| Compound | Symmetry | Functional | Result |
|---|---|---|---|
| NiHfB$_{2}$O$_{6}$ | I4$_{1}$/amd, No. 141 | ML-PBEsol+U | high-frequency dielectric constant 4.12 |
| AlAs$_{6}$N$_{11}$ | Pnnm, No. 58 | ML-r2SCAN | clamped-ion permittivity ε$_{∞}$ computed with the r2SCAN functional 5.57 |
| HgMg$_{2}$S$_{3}$ | Cc, No. 9 | ML-r2SCAN and r2SCAN+rVV10 | high-frequency dielectric constant 4.86 |
| terbium pyrogermanate | P4$_{1}$2$_{1}$2, No. 92 | ML-HSE06 | high-frequency dielectric constant 3.35 |
| VCr$_{2}$BaO$_{6}$ | Cmc2$_{1}$, No. 36 | ML-r2SCAN+U and HSE06 | high-frequency dielectric constant 4.15 |
| Mg8Zr8BeSiN18 | I41/amd | ML-HSE06 | high-frequency dielectric constant 7.01 |
| TiAlLaBa$_{3}$O$_{8}$ | Pc, No. 7 | ML-r2SCAN | high-frequency dielectric constant 3.82 |
| sodium trivanadate | P2$_{1}$/m, No. 11 | ML-HSE06 | high-frequency dielectric constant 4.22 |
| Ni$_{2}$La$_{2}$O$_{5}$ | C2/c, No. 15 | ML-HSE06 | high-frequency dielectric constant 4.81 |
| NbTmSr$_{2}$O$_{6}$ | Imm2, No. 44 | ML-HSE06 | high-frequency dielectric constant 3.98 |
| PdBa$_{6}$Te$_{5}$ | C2/m, No. 12 | ML-r2SCAN and r2SCAN+rVV10 | high-frequency dielectric constant 6.08 |
| U(CO3)F | P-62c | ML-r2SCAN+U and HSE06 | high-frequency dielectric constant 3.45 |
| BaCo(SeO3)2 | Pnma | ML-HSE06 | high-frequency dielectric constant 3.32 |
| Ba9YAs2F27 | R-3 | ML-r2SCAN | clamped-ion permittivity ε$_{∞}$ computed with the r2SCAN functional 2.53 |
| aluminum monoxycarbide | Pna2$_{1}$, No. 33 | ML-HSE06 | high-frequency dielectric constant 4.64 |
| MoHf$_{3}$N$_{6}$ | Imm2, No. 44 | ML-r2SCAN | clamped-ion permittivity ε$_{∞}$ computed with the r2SCAN functional 9.4 |
| Al2Te3 | I41md | ML-r2SCAN and r2SCAN+rVV10 | high-frequency dielectric constant 5.86 |
| Mg$_{2}$Cd$_{2}$TeSe$_{3}$ | C2, No. 5 | ML-HSEsol | high-frequency dielectric constant 5.31 |
| CdTmNaTe$_{3}$ | Cmcm, No. 63 | ML-r2SCAN and r2SCAN+rVV10 | high-frequency dielectric constant 7.11 |
| RbBeAsO4 | Pna21 | ML-r2SCAN | high-frequency dielectric constant 2.64 |
| BaC$_{2}$S$_{5}$ | Pna2$_{1}$, No. 33 | ML-HSE06 | high-frequency dielectric constant 4.03 |
| Cd$_{7}$MgCu$_{16}$O$_{32}$ | I$\bar{4}$, No. 82 | ML-r2SCAN+U+rVV10 and HSE06 | high-frequency dielectric constant 7.24 |
| TiCs$_{2}$Se$_{3}$ | Cmcm, No. 63 | ML-HSE06 | high-frequency dielectric constant 4.92 |
| SrH$_{2}$S$_{2}$O$_{6}$ | P$\bar{1}$, No. 2 | ML-r2SCAN and r2SCAN+rVV10 | high-frequency dielectric constant 2.57 |
| ruthenium monosilicide | P2$_{1}$3, No. 198 | ML-r2SCAN0 | high-frequency dielectric constant 20.8 |
| K$_{3}$CsIBr$_{3}$O$_{12}$ | P2$_{1}$/c, No. 14 | ML-r2SCAN | high-frequency dielectric constant 2.64 |
| Cu$_{2}$Be$_{2}$Na$_{3}$Cs$_{5}$F$_{18}$ | Fm$\bar{3}$m, No. 225 | ML-r2SCAN | high-frequency dielectric constant 2.42 |
| Y$_{2}$Ba$_{2}$S$_{5}$ | Cmce, No. 64 | ML-r2SCAN and r2SCAN+rVV10 | high-frequency dielectric constant 5.87 |
| Re$_{4}$Nd$_{3}$B$_{9}$O$_{32}$ | P$\bar{4}$3m, No. 215 | ML-r2SCAN | clamped-ion permittivity ε$_{∞}$ computed with the r2SCAN functional 2.86 |
| GaRuBr6 | C2/c | ML-r2SCAN | clamped-ion permittivity ε$_{∞}$ computed with the r2SCAN functional 5.05 |
| Sr$_{2}$BN$_{2}$I | P2$_{1}$/m, No. 11 | ML-r2SCAN | high-frequency dielectric constant 3.56 |
| ZnSc$_{4}$HfAs$_{6}$O$_{24}$ | Cm, No. 8 | ML-r2SCAN and HSE06 | high-frequency dielectric constant 3.19 |